Estimates for ideal, clean interfaces

a film of Ag(111) on Mo5Ge3(110) was studied in estimated r2SCAN+rVV10, where its W_sep equals 2.5 J/m2. a film of PaIr3(110) on ThRh3(100) was studied in estimated r2SCAN+rVV10, where its W_sep equals 5.1 J/m2. Within estimated r2SCAN+rVV10, a film of monoclinic MoO2(100) on CuScO2(10-10) (remark: this method failed a lab check: work of separation) is found to have a W_sep of 1 J/m2. Within estimated r2SCAN+rVV10, a film of tetragonal GeO2(100) on CaHCl(001) is found to have a W_sep of 0.3 J/m2. Within estimated r2SCAN+rVV10, Fm-3m Co(100) on Pmn21 Te2SO7(010) (remark: this method failed a lab check: work of separation) is found to have a W_sep of 0.4 J/m2. Within estimated r2SCAN+rVV10, P-3m1 ZrS2(0001) on R-3 MgPSe3(0001) is found to have a W_sep of 0.3 J/m2. Within estimated r2SCAN+rVV10, a film of Li2S(110) on NaI(110) is found to have a W_sep of 0.3 J/m2. a film of V3Ge(110) on BaAgSb(10-10) was studied in estimated r2SCAN+rVV10 (remark: this method failed a lab check: work of separation), where its W_sep equals 1.8 J/m2. Within estimated r2SCAN+rVV10, a film of Mo3Si(110) on hexagonal CdS(11-20) (remark: this method failed a lab check: work of separation) is found to have a W_sep of 2.3 J/m2. a film of NbRu(101) on Pt2Ge3(100) was studied in estimated r2SCAN+rVV10, where its W_sep equals 3.6 J/m2. Within estimated r2SCAN+rVV10, a film of K2PdCl6(111) on CuInO2(01-12) is found to have a W_sep of 0.8 J/m2. a film of VB(010) on CoSn(20-21) was studied in estimated r2SCAN+rVV10, where its W_sep equals 3.6 J/m2.